AgBS2 (R-3m) by ML-HSE => estimated VBM–CBM gap 2.36 eV
Al2O3/crystalline Rh3Pt interface, with 7 interfacial O atoms per nm² by ML-r²SCAN (remark: a learned potential made the glass) => ideal work of separation with unrelaxed surfaces 1.35 J/m2